Neural-network predictions for known or invented materials (not calculations).

Formula	Space group	Case	Method	Predicted band gap at the surface [eV]
CaGa4GeP6Pt4O32	No. 1	(10-1) face	ML-DFT-r2SCAN	0.49